At the ML-r2SCAN with HSE06 band edges level, Ti2N/GaN(000-1) (remark: this method failed a lab check) shows an n-type Schottky barrier of 0.8 eV.
According to ML-r2SCAN+U on a learned potential's paths, vacancy-mediated barium self-diffusion in Ba3 Cr2 O7 [No. 139] (ion charge: 2, path: the easiest) has a diffusion barrier of 2.3 eV.
According to ML-DFT-r2SCAN, the a-SiO2/a-HfO2 heterostructure with a ternary oxide interlayer of 50 cation% Rb and 50 cation% Ta (remark: a learned potential made the glass; this method failed a lab check; the HfO2 is largely crystalline) has a threshold voltage shift of -1.18 V.
At the ML-DFT-r2SCAN level, the (201) Au1 Sb2 U1 surface [No. 129] shows a surface energy per unit area of 0.8 J/m².
According to ML-DFT-r2SCAN, Ni3 Si1 [No. 225] has a Drude plasma energy ħΩ_p of 6.2 eV.
According to ML-r2SCAN+rVV10, Cu3 H10 N4 O12 Si10 [No. 14] has an electron band mass of 24 m₀.
At the ML-r2SCAN+U level, Ag2 Ca1 Hf1 O4 [No. 12] shows a bulk modulus B of 110 GPa.
At the ML-r2SCAN+U level, CsSn2AsF8 [P-1] shows an effective hole mass of 3.2 m₀.
According to ML-DFT-r2SCAN, a crystalline TaTi gate on amorphous HfO2, interfacial oxygen 4.5 nm⁻² (remark: a learned potential made the glass) has an unrelaxed work of separation of 3.5 J/m².
At the ML-HSE06 with spin–orbit coupling level, the interface of Ge with Zn0.6875Mg0.3125S0.5625Se0.4375, pseudomorphic on GaAs(110) (remark: this method failed a lab check) shows a ΔE_c (second layer relative to the first layer) of 0.1 eV.
At the ML-r2SCAN+rVV10 level, VH2(110) (Fm-3m) grown on YPtSb(110) (F-43m) (remark: this method failed a lab check) shows a work of separation per unit area of 2.0 J/m².
At the ML model of a dielectric-dependent hybrid with spin–orbit coupling level, the interface of Ca0.5Pb0.5Zr0.25Ti0.75O3 with La0.5Y0.5ScO3, pseudomorphic on NdScO3(001) (remark: this method failed a lab check) shows a ΔE_v (first layer relative to the second layer) of 1.2 eV.
According to ML-r2SCAN+rVV10 with HSE06 band edges, InAs(110) (F-43m) covered by TiAl3(001) (I4/mmm) (remark: this method failed a lab check) has an n-type Schottky barrier of -0.4 eV.
At the ML-r2SCAN+rVV10 with HSE06 band edges level, I4/mmm MoSi2(101) on Cmcm InVO4(011) (remark: this method failed a lab check) shows an n-type Schottky barrier of 1.0 eV.
According to ML-r2SCAN+rVV10, amorphous Si0.67Mg0.28B0.05O1.09N0.403 (remark: a learned potential made the glass) has a mass per unit volume of 2.7 g/cc.
At the ML-r2SCAN with HSE06's shift level, amorphous Si0.65Ta0.18B0.17O0.88N0.75 (remark: a learned potential made the glass; this method failed a lab check) shows an estimated Tauc bandgap E_g of 3.8 eV.